Machine-learning estimates for known or invented materials.

| Formula | Theory | Specific interface energy γi [J m⁻²] |
|---|---|---|
| VPt3 on CdTe(001) | ML-r2SCAN | 0.86 |